Ta9Sb4As2S16 (space group #83) | ML-r2SCAN | electrical resistivity at 300 K 120 uOhm cm
Nb3Fe5Co18Ni4Mo3 (space group #175) | ML-r2SCAN | electrical resistivity at 300 K 56 uOhm cm
CoPt3Si2 (space group #194) | ML-r2SCAN | electrical resistivity at 300 K 18.2 uOhm cm
Mg3Zr5In3 (space group Cmce) | ML-PBEsol | electrical resistivity at 300 K 69 uOhm cm
LaMn2Al9 (space group P3) | ML-PBEsol+SOC | electrical resistivity at 300 K 107 uOhm cm
Hf6ScSb3PtW2 (space group #1) | ML-r2SCAN | electrical resistivity at 300 K 78 uOhm cm
Ba9Mg2Ga (space group #148) | ML-r2SCAN | electrical resistivity at 300 K 169 uOhm cm
TiZrC2 (space group P4/mmm) | ML-r2SCAN | electrical resistivity at 300 K 16.3 uOhm cm
YRe2SiC (space group #63) | ML-PBEsol | electrical resistivity at 300 K 48 uOhm cm
BaPdAuZn (space group #160) | ML-PBEsol | electrical resistivity at 300 K 17.6 uOhm cm
CuGe (space group #194) | ML-r2SCAN | electrical resistivity at 300 K 9.0 uOhm cm
YNi2Ga5 (space group #71) | ML-r2SCAN | electrical resistivity at 300 K 14.7 uOhm cm